Li2CrSb(P2O7)2 (space group P1) by ML-r²SCAN+U → effective hole mass 11.1 m_e
Sm3MnGaTe7 (space group P63) by ML-r2SCAN → effective hole mass 0.80 m_e
ScAsO4·H2O (space group P-1) by ML-r2SCAN → effective hole mass 6.1 m_e
Mn6SiSn3Ge2O18 (space group R-3m) by ML-r²SCAN+U → effective hole mass 8.6 m_e
K3Nd(C2S4)3·3H2O (space group P-1) by ML-r²SCAN+rVV10 → effective hole mass 6.8 m_e
CsKAgBr3 (space group P21/m) by ML-r²SCAN+rVV10 → effective hole mass 4.0 m_e
Ca8Ge7SiO24 (space group P-1) by ML-r2SCAN → effective hole mass 2.70 m_e
Sr3CdBr8 (space group R-3m) by ML-r²SCAN+rVV10 → effective hole mass 2.12 m_e
Lu2Ti2O7 (lutetium titanate) (space group Fd-3m) by an ML model of a calculation of effective masses (r²SCAN on HSE06's structure, without spin-orbit coupling) → average hole effective mass 1.58 m_e
C6H2KN3O7 (space group P21/m) by ML-r²SCAN+rVV10 → effective hole mass 6.9 m_e
Sr7Ca7BeP8O7 (space group P-1) by ML-r²SCAN+rVV10 → effective hole mass 0.79 m_e
C6H10Cu2I2N2S2 (space group P-1) by ML-r²SCAN+rVV10 → effective hole mass 5.4 m_e
Rb2PdRh2S4 (space group Fmmm) by ML-r2SCAN → effective hole mass 2.15 m_e
BaBiO(BO3) (space group C2/m) by ML-r2SCAN → effective hole mass 3.4 m_e
Cd2VO4 (space group C2/m) by ML-r²SCAN+U → effective hole mass 2.42 m_e
KLiZrO3 (space group P21/m) by ML-r2SCAN → effective hole mass 4.3 m_e
Li3Sb17S27 (space group P1) by ML-r²SCAN+rVV10 → effective hole mass 2.30 m_e
Y12V3Ge5S40 (space group R3) by ML-r2SCAN → effective hole mass 11.8 m_e
AgHg2I5 (space group P1) by ML-r²SCAN+rVV10 → effective hole mass 1.36 m_e
Li4Ta3SbSe9O3 (space group Fmm2) by ML-r2SCAN → effective hole mass 0.84 m_e
Ca3Dy2Hf2Al2O13 (space group P-421m) by ML-r2SCAN → effective hole mass 3.5 m_e
Ca3MgO4 (space group R-3m) by ML-r2SCAN → effective hole mass 1.87 m_e
MgSi3H8SeS2 (space group P21/c) by ML-r²SCAN+rVV10 → effective hole mass 2.98 m_e
Na2SrPbCl6 (space group R3) by ML-r²SCAN+rVV10 → effective hole mass 5.8 m_e
Sr3(BO3)As (space group P63/mmc) by ML-r²SCAN+rVV10 → effective hole mass 1.59 m_e
SrFeO2Cl (space group C2/m) by ML-r²SCAN+U → effective hole mass 14.2 m_e
Ca7HfN6 (space group Ibam) by ML-r2SCAN → effective hole mass 2.32 m_e
NaInCl4 (sodium tetrachloroindate) (space group P2/c) by ML-r²SCAN+rVV10 → effective hole mass 4.7 m_e
NaNdSnS4 (space group P21) by ML-r²SCAN+rVV10 → effective hole mass 1.06 m_e
GaAlSe3 (space group Cc) by ML-r2SCAN → effective hole mass 1.14 m_e
C14H13FClLa3O3 (space group P63/mcm) by ML-r²SCAN+rVV10 → effective hole mass 3.6 m_e
SeF3 (space group Cmcm) by ML-r2SCAN → effective hole mass 1.39 m_e